Estimated by a model fitted to DFT

Within ML-predicted r2SCAN, Na substituting B and migrating via a B vacancy in the -5 charge state in BN (space group F-43m) (zinc-blende) is found to have a kinetic barrier to long-range diffusion of 3.38 eV.